Approximate values from a learned model for known or invented materials (not first-principles results).

With ML-DFT-HSE06, we obtain for GaH3 [P4/mbm] an optical permittivity ε_opt of 4.1.
Calculations on CaO6SnTe [P312] with ML-DFT-HSE06 yield an optical permittivity ε_opt of 3.2.
With ML-DFT-r2SCAN, we obtain for AgLiMo2O7 [Pmm2] an optical permittivity ε_opt of 4.6.
Calculations on ordered Sn0.875Ge1.125O3 [R3] with ML-DFT-r2SCAN yield a high-frequency dielectric constant ε∞ (r2SCAN) of 4.0.
Calculations on Cs2In2SnTe2 [P21/c] with ML-DFT-r2SCAN yield a high-frequency dielectric constant ε∞ (r2SCAN) of 9.
Calculations on Mn2Pb2S8Ti [Pmna] with ML-DFT-r2SCAN yield a high-frequency dielectric constant ε∞ (r2SCAN) of 13.
With ML-DFT-HSE06, we obtain for B3KS5 [P1] an optical permittivity ε_opt of 4.0.
Calculations on Mg4PoSe3 [I212121] with ML-DFT-r2SCAN yield a high-frequency dielectric constant ε∞ (r2SCAN) of 4.9.
With ML-DFT-r2SCAN, we obtain for B2Hf2O7 [P3121] an optical permittivity ε_opt of 3.9.
With ML-DFT-r2SCAN, we obtain for In3(AsO4)2 [I-43d] an optical permittivity ε_opt of 4.2.
With ML-DFT-r2SCAN, we obtain for F2Ga2GeO4 [Pnma] an optical permittivity ε_opt of 3.1.
With ML-DFT-HSE06, we obtain for O3ScY [Pnma] an optical permittivity ε_opt of 4.0.